At the ML-r²SCAN+U level, Ni6PtO8 [Fm-3m] (remark: without LO-TO splitting) shows a top optical phonon of 599 cm-1.
According to ML-DFT (r2SCAN), ZnV2S6 [C2/m] (remark: without LO-TO splitting) has a top optical phonon of 444 cm-1.
According to ML-hybrid DFT (HSE06), KSmPdO3 [C2/m] (remark: without LO-TO splitting) has a top optical phonon of 685 cm-1.
At the ML-r²SCANh level, La14O39PdSrTa6 [P-1] (remark: without LO-TO splitting) shows a top optical phonon of 801 cm-1.
According to ML-DFT (r2SCAN), Gd3In5O12 [Ia-3d] (remark: without LO-TO splitting) has a top optical phonon of 679 cm-1.
At the ML-DFT (r2SCAN) level, Ca3MgGa2Au4 [P2/c] (remark: without LO-TO splitting) shows a top optical phonon of 235 cm-1.
According to ML-r²SCANh, Bi4O7 [P-1] (remark: without LO-TO splitting) has a top optical phonon of 667 cm-1.
At the ML-r²SCAN+U level, O9Ra3W2 [R-3c] (remark: without LO-TO splitting) shows a top optical phonon of 862 cm-1.